Neural-network predictions for materials that may not exist:

Calculations on IO3Rb (space group R3m) with ML-DFT-r2SCAN (remark: without LO-TO splitting) yield a top zone-centre optical mode of 760 cm^-1. With ML-r²SCANh, we obtain for Nb4P3NO20 (space group C2/c) (remark: without LO-TO splitting) a top zone-centre optical mode of 1326 cm^-1. With ML-r²SCAN+rVV10, we obtain for As2S3 (space group P21) (remark: without LO-TO splitting) a top zone-centre optical mode of 398 cm^-1. Calculations on Al3MoO6 (space group F-43m) with ML-DFT-r2SCAN (remark: without LO-TO splitting) yield a top zone-centre optical mode of 827 cm^-1. Calculations on Cu3LaO7SrTm (space group Pbam) with ML-r²SCAN+U (remark: without LO-TO splitting) yield a top zone-centre optical mode of 645 cm^-1. Calculations on Hf6O36Sn5Sr12Ti (space group P4/mmm) with ML-DFT-r2SCAN (remark: without LO-TO splitting) yield a top zone-centre optical mode of 841 cm^-1. With ML-r²SCAN+U, we obtain for the silver nickel cobalt fluoride AgNiCoF6 (space group C2/c) (remark: without LO-TO splitting) a top zone-centre optical mode of 500 cm^-1. With ML-DFT-r2SCAN, we obtain for Ca5Al7Cu4Ir2 (space group Immm) (remark: without LO-TO splitting) a top zone-centre optical mode of 352 cm^-1. With ML-DFT-r2SCAN, we obtain for GeMgNa2O4 (space group Pc) (remark: without LO-TO splitting) a top zone-centre optical mode of 769 cm^-1. With ML-r²SCAN+rVV10, we obtain for Cs2Hg3S4 (space group C2/c) (remark: without LO-TO splitting) a top zone-centre optical mode of 350 cm^-1. With ML-DFT-r2SCAN, we obtain for the yttrium iron copper boride YFeCu3B (space group P6/mmm) (remark: without LO-TO splitting) a top zone-centre optical mode of 580 cm^-1. Calculations on BrF6Y (space group P21) with ML-r²SCAN+rVV10 (remark: without LO-TO splitting) yield a top zone-centre optical mode of 603 cm^-1. Calculations on MnSb2Te4 (space group Pnma) with ML-DFT-r2SCAN (remark: without LO-TO splitting) yield a top zone-centre optical mode of 189 cm^-1. With ML-DFT-r2SCAN, we obtain for the Tb-Y-Al-Co compound Tb3Y3Al4Co (space group C2/m) (remark: without LO-TO splitting) a top zone-centre optical mode of 298 cm^-1. With ML-DFT-r2SCAN, we obtain for LiCdSb (space group P63mc) (remark: without LO-TO splitting) a top zone-centre optical mode of 252 cm^-1. With ML-r²SCAN+rVV10, we obtain for the thorium ruthenium antimonide ThRuSb (space group F-43m) (remark: without LO-TO splitting) a top zone-centre optical mode of 144 cm^-1. With ML-DFT-r2SCAN, we obtain for Sr3Al2Ge3O12 (space group Ia-3d) (remark: without LO-TO splitting) a top zone-centre optical mode of 817 cm^-1. Calculations on BaIn2O10Si3 (space group P21/m) with ML-DFT-r2SCAN (remark: without LO-TO splitting) yield a top zone-centre optical mode of 1094 cm^-1. With ML-DFT-r2SCAN, we obtain for CaTa2O6 (space group P63/mcm) (remark: without LO-TO splitting) a top zone-centre optical mode of 804 cm^-1. Calculations on Br15CdINa4STc3 (space group P-1) with ML-r²SCAN+rVV10 (remark: without LO-TO splitting) yield a top zone-centre optical mode of 339 cm^-1. With ML-DFT-r2SCAN, we obtain for Ag2NNa3O3Si (space group P2/m) (remark: without LO-TO splitting) a top zone-centre optical mode of 983 cm^-1. With ML-DFT-r2SCAN, we obtain for the hafnium zirconium aluminum oxide Hf14ZrAl14O51 (space group P1) (remark: without LO-TO splitting) a top zone-centre optical mode of 814 cm^-1. Calculations on the calcium bromide CaBr2 (space group R-3m) with ML-r²SCAN+U+rVV10 (remark: without LO-TO splitting) yield a top zone-centre optical mode of 230 cm^-1. Calculations on Co2Ge2O7 (space group Fd-3m) with ML-r²SCAN+U (remark: without LO-TO splitting) yield a top zone-centre optical mode of 831 cm^-1. With ML-r²SCAN+rVV10, we obtain for the barium silver scandium selenide BaAgScSe3 (space group Cmcm) (remark: without LO-TO splitting) a top zone-centre optical mode of 229 cm^-1. With ML-r²SCAN+rVV10, we obtain for the rubidium barium tin telluride Rb2BaSnTe4 (space group R3m) (remark: without LO-TO splitting) a top zone-centre optical mode of 177 cm^-1. With ML-DFT-r2SCAN, we obtain for FrNO2 (space group P21/c) (remark: without LO-TO splitting) a top zone-centre optical mode of 1372 cm^-1. With ML-DFT-r2SCAN, we obtain for C6Cs2FeN6Yb (space group Fm-3m) (remark: without LO-TO splitting) a top zone-centre optical mode of 2242 cm^-1. With ML-DFT-r2SCAN, we obtain for AsP (space group Pnma) (remark: without LO-TO splitting) a top zone-centre optical mode of 407 cm^-1. Calculations on Bi3S10Se2Si4 (space group P-1) with ML-r²SCAN+rVV10 (remark: without LO-TO splitting) yield a top zone-centre optical mode of 610 cm^-1. Calculations on As2H2O8Zr (space group I41cd) with ML-DFT-r2SCAN (remark: without LO-TO splitting) yield a top zone-centre optical mode of 3612 cm^-1. Calculations on La2O4SeSi (space group Pbcm) with ML-DFT-r2SCAN (remark: without LO-TO splitting) yield a top zone-centre optical mode of 960 cm^-1.